Estimates, from a fitted model

Columns: ML-estimated bulk modulus [GPa]; ML-estimated volume per atom [Å³]
CsBr3: 7.3 38
Cs₂SeI₆: 12 43
CrNiIr: 240 12.5
Be0.9Cu0.1O: 180 7.7
AgPO₂F₂: 32 13.9
LiYCr₄O₈: 180 10.4
KIn(SiO₃)₂: 90 12.9
DySbS: 76 24
BaSr₂Si₂O₇ (space group P-42₁m, no. 113): 90 15.0
CeP₅Ir: 130 17.8
As8Pd11: 130 16.1
Gd₀.₉₇Sm₀.₀₃Rh: 100 20
AsCl₃S: 9 28
Eu0.99Sr0.01Cd2Sb2: 41 30
Sr₁₄CoSb₁₁: 38 34
K₀.₉₅Tl₀.₀₅BiS₂: 36 28
Sm₄P₂O₉: 110 14.0
Sc2(MoO4)3: 27 17.2
KNb3Br16: 11 32
Fe₂.₀₁GeO₄.₄₃F₁.₇H₀.₃: 120 11.2
Ba1.94Zn0.06FeMnO6: 120 13.0
Pb(SH)₂: 17 19.3
ZrB₂S₅: 31 19.4
VTa₂: 190 16.8
KI3: 7.3 44
MnGeSe₃: 38 24
KEuH₃: 21 18.0
Mn₀.₉Te₀.₁O: 130 12.1